Predictions of a model fitted to DFT:

crystal & symmetry & case & functional & remark & result \\
\hline
Ni(001) on top of Si₂N₂O(010) (sinoite structure) & - & - & ML-r2SCAN+rVV10 with HSE06 band edges & - & Ec − EF at the interface 4.17 eV \\
Ba₃Ta₃Zn₂CdBi₃O₁₈(001) surface & P1 & - & ML-DFT-r2SCAN & - & surface energy per unit area 0.82 J/m^2 \\
hexagonal YSi₂(112̄0) deposited on orthorhombic LaRhO₃(110) & - & - & ML-r2SCAN+rVV10 & this method failed a lab check & ideal work of separation (W_sep) 2.92 J/m^2 \\
CuAl₂Se₃S(011) surface & P1 & - & an ML model of the study of adsorption in HSE06+D4 (starting from r2SCAN+rVV10's structures) & - & E_ads(O) from HSE06+D4 0.97 eV \\
trigonal ZrSe₂(0001) covered by orthorhombic RuSb₂(101) & - & - & ML-r2SCAN+rVV10 with HSE06 band edges & - & valence band discontinuity ΔEv (positive if higher in the film) 0.44 eV \\
(XeCl₂)(N₂O₄) & P1̄ & (11̄0) slab & ML-r2SCAN+rVV10 & - & surface energy per unit area 0.17 J/m^2 \\
glassy (La₂O₃)₀.₄₄₄(Sc₂O₃)₀.₂₃₁(HfO₂)₀.₂₉₁(Ta₂O₅)₀.₀₃₄ & - & - & ML-r2SCAN with HSE06's shift & a learned potential made the glass; this method failed a lab check & predicted optical band gap (Tauc) 5.22 eV \\
glassy (ZrO₂)₀.₅₄₄(HfO₂)₀.₃₄₄(Al₂O₃)₀.₁₁₁ & - & - & ML-DFT-r2SCAN & a learned potential made the glass & static k value 19.5 \\
glassy Sb₃₁Te₂₅Se₄₄ (at.%) & - & - & ML-r2SCAN with HSE06's shift & a learned potential made the glass; this method failed a lab check & predicted optical band gap (Tauc) 0.93 eV \\
ErCuSi & P63mc & - & ML-DFT-PBEsol & - & bulk modulus B0 107 GPa \\
H₅S₂N₃O₅ & I4̄2m & - & ML-r2SCAN+rVV10 & - & effective mass of a hole (m*h) 8.8 m_0 \\
RbTlCdBr₄ & P2₁/m & - & ML-r2SCAN+rVV10 & - & ΔHf -1.27 eV per atom \\
Hf₄ZnSb & Cmmm & - & ML-DFT-r2SCAN & - & predicted band-gap energy 0.00 eV \\
RuAl/α-Ga₂O₃(0001) Schottky junction & - & - & ML-DFT-r2SCAN & - & interface energy per unit area -0.24 J/m^2 \\
BiIn₀.₇₅Lu₀.₂₅O₃/K₀.₅Na₀.₅SbO₃ heterojunction, strained to GdScO₃ (001) & - & - & an ML model of a dielectric-dependent hybrid + spin-orbit coupling & this method failed a lab check & valence band discontinuity ΔEv (positive if higher in the first layer) 1.43 eV \\
monolayer GeS on Pt(111) & - & - & ML-r2SCAN+rVV10 with HSE06 band edges & this method failed a lab check & Ec − EF at the interface 1.17 eV \\
ThMnInCuTe₃S₂ & P1̄ & - & ML-HSEsol & without LO-TO splitting & highest Γ-point phonon frequency 331 cm⁻¹ \\
BeGa₂SiAs₄ & Pbam & at a temperature of 300 K & ML-DFT-r2SCAN & - & lattice thermal conductivity without isotope scattering 34 W/mK \\
Zn2P2S6 & C2/m & (001) surface & ML-DFT-r2SCAN & - & ionization energy 6.40 eV \\
Ti₁₀MnAl₇Zn₄PdPt(100) surface & I4/mmm & - & ML-DFT-r2SCAN & - & work function 4.30 eV \\
In₂SnSe₃ & C2/m & - & ML-r2SCAN+rVV10 & - & modulus of elasticity in shear 13.5 GPa \\
monolayer GaS on PdTe2 & - & - & ML-r2SCAN+rVV10 & - & work per unit area to rigidly separate the interface 0.22 J/m^2 \\
BaLa₂BiRh₈Au₄ & P1 & - & ML-DFT-r2SCAN & - & plasma frequency 2.50 eV \\
SmZr₂AlInC₂ & P4̄2m & carbon–indium anti-site defect pair, charge: 0 & ML-DFT-r2SCAN & - & formation energy of a pair of neighbouring anti-site defects 4.13 eV \\
B2 TlCl(100) deposited on normal spinel MgIn₂S₄(100) & - & - & ML-r2SCAN+rVV10 & this method failed a lab check & ideal work of separation (W_sep) 0.34 J/m^2 \\
RbOsH₂Cl₈ & P1̄ & at a temperature of 300 K & ML-r2SCAN+rVV10 & - & lattice thermal conductivity without isotope scattering 0.55 W/mK \\
C₁₈H₁₄O₃ & P1̄ & - & ML-r2SCAN+U+rVV10 & - & bulk modulus B0 12.9 GPa \\
amorphous Hf60Zr22La10Al8 oxide & - & - & ML-r2SCAN+rVV10 & a learned potential made the glass & energy of formation ΔEf -3.70 eV per atom \\
RbTlMgF₆ & Imma & - & ML-r2SCAN+rVV10 & - & bulk modulus B0 52 GPa \\
Ti2Te3 & C2/c & - & ML-DFT-r2SCAN & - & plasma frequency 1.39 eV \\
ordered Mg₀.₄Zn₀.₆Cl₂ & P3₂21 & - & ML-r2SCAN+U+rVV10 and HSE06 & - & static dielectric constant ε0 5.24 \\
amorphous Al58Cu22Hf20 oxide & - & - & ML-r2SCAN with HSE06's shift & a learned potential made the glass; this method failed a lab check & predicted optical band gap (Tauc) 4.43 eV \\